tin in copper at 450 K by ML-r2SCAN → grain boundary segregation free energy -0.63 eV
Zr solute in hcp Co at 700 K by ML-r2SCAN → grain boundary segregation free energy -0.89 eV
Si solute in hcp Co at 450 K by ML-r2SCAN → grain boundary segregation free energy -0.27 eV
O in Mo at 800 K by ML-r2SCAN → grain boundary segregation free energy -2.64 eV
rhodium in nickel at 400 K by ML-r2SCAN → grain boundary segregation free energy -0.27 eV
beryllium in titanium at 600 K by ML-r2SCAN → grain boundary segregation free energy -0.38 eV
gallium in silver at 850 K by ML-r2SCAN → grain boundary segregation free energy -0.19 eV
selenium in aluminum at 750 K by ML-r2SCAN → grain boundary segregation free energy -0.88 eV
chlorine in silver at 600 K by ML-r2SCAN → grain boundary segregation free energy -0.49 eV
Be in Cu at 850 K by ML-r2SCAN → grain boundary segregation free energy -0.40 eV
palladium in molybdenum at 500 K by ML-r2SCAN → grain boundary segregation free energy -1.19 eV
ruthenium in tantalum at 600 K by ML-r2SCAN → grain boundary segregation free energy -0.44 eV
thallium in copper at 700 K by ML-r2SCAN → grain boundary segregation free energy -0.73 eV
barium in silver at 400 K by ML-r2SCAN → grain boundary segregation free energy -1.46 eV
iodine in rhodium at 700 K by ML-r2SCAN → grain boundary segregation free energy -1.30 eV
manganese in cobalt at 450 K by ML-r2SCAN → grain boundary segregation free energy -0.26 eV
fluorine in aluminum at 400 K by ML-r2SCAN → grain boundary segregation free energy -0.79 eV
La solute in hcp Co at 600 K by ML-r2SCAN → grain boundary segregation free energy -1.81 eV
fluorine in copper at 450 K by ML-r2SCAN → grain boundary segregation free energy -0.99 eV
magnesium in nickel at 650 K by ML-r2SCAN → grain boundary segregation free energy -0.56 eV
zinc in cobalt at 900 K by ML-r2SCAN → grain boundary segregation free energy -0.16 eV
Y solute in hcp Co at 600 K by ML-r2SCAN → grain boundary segregation free energy -1.37 eV
technetium in silver at 700 K by ML-r2SCAN → grain boundary segregation free energy -0.03 eV
Fe in Cu at 750 K by ML-r2SCAN → grain boundary segregation free energy -0.14 eV
zinc in tungsten at 500 K by ML-r2SCAN → grain boundary segregation free energy -0.93 eV
strontium in nickel at 450 K by ML-r2SCAN → grain boundary segregation free energy -2.21 eV
cadmium in nickel at 500 K by ML-r2SCAN → grain boundary segregation free energy -0.74 eV
Ta in Rh at 800 K by ML-r2SCAN → grain boundary segregation free energy -0.18 eV
tellurium in nickel at 650 K by ML-r2SCAN → grain boundary segregation free energy -0.93 eV
rhodium in copper at 500 K by ML-r2SCAN → grain boundary segregation free energy -0.13 eV
copper in gold at 700 K by ML-r2SCAN → grain boundary segregation free energy -0.15 eV
P in Al at 850 K by ML-r2SCAN → grain boundary segregation free energy -0.56 eV